Zn3O(SO4)2 in P21/m, tin on the zinc site, at the chemical potential limit most favorable to the defect by ML-r2SCAN with HSE06 band edges (remark: further charges may be stable) => formation energy with Fermi level in mid gap 1.32 eV